Calculated results with some random noise added

Calculations on a C-for-O substitution complexed with Cu in an interstitial position (C_O–Cu_i) in alpha-Al2O3 (No. 167) with approximate HSE06 (remark: C_O–Cu_i(+5) can rearrange into a lower defect; C_O–Cu_i(+5) may not be converged; C_O–Cu_i(+4) may not be converged; the host may rearrange around C_O–Cu_i(+5); a level of C_O–Cu_i may be missing) yield a (+5/+4) thermodynamic transition level above the valence band edge of 1.59 eV. With approximate HSE06, we obtain for an Al-for-B substitution complexed with a C-for-B substitution (Al_B–C_B) in h-BN a (+1/0) thermodynamic transition level above the valence band edge of 4.23 eV. With approximate HSE06, we obtain for H in an interstitial position complexed with H in an interstitial position (H_i–H_i) in HfO2 (No. 29) a (+2/0) thermodynamic transition level above the valence band edge of 3.38 eV. Calculations on a Mg-for-Zr substitution complexed with a Sc-for-Zr substitution (Mg_Zr–Sc_Zr) in monoclinic ZrO2 (No. 14) with approximate HSE06 (remark: the host may rearrange around Mg_Zr–Sc_Zr(0)) yield a (0/-1) thermodynamic transition level above the valence band edge of 1.3 eV. With approximate HSE06, we obtain for Si vacancy in diamond cubic Si (Fd-3m) a (0/-1) thermodynamic transition level above the valence band edge of 1.12 eV. With approximate HSE06, we obtain for Ca on Al's site next to Zn on Al's site in wurtzite AlN (P63mc) a (+1/0) thermodynamic transition level above the valence band edge of 0.47 eV. Calculations on a Li-for-Zn substitution complexed with a N-for-O substitution (Li_Zn–N_O) in ZnGaInO4 (No. 10) (atomically ordered alloy) with approximate HSE06 yield a (-1/-2) thermodynamic transition level above the valence band edge of 3.36 eV. Calculations on an Al-for-Zr substitution complexed with a W-for-Hf substitution (Al_Zr–W_Hf) in ordered Hf0.5Zr0.5O2 (No. 7) (atomically ordered alloy) with approximate HSE06 (remark: some electrons of Al_Zr–W_Hf(-4) may be the host's own) yield a (-3/-4) thermodynamic transition level above the valence band edge of 5.05 eV. With approximate HSE06, we obtain for vanadium (V, which isn't a vacancy) on Si's site next to interstitial C in 4H-SiC (P63mc) a (+1/0) thermodynamic transition level above the valence band edge of 1.42 eV. With approximate HSE06, we obtain for a N antisite on the O site (N_O) in sinoite (Si2N2O) a (0/-1) thermodynamic transition level above the valence band edge of 1.82 eV. Calculations on substitutional S (S_Ge) in α-Ge with approximate HSE06 yield a (+2/+1) thermodynamic transition level above the valence band edge of 0.23 eV.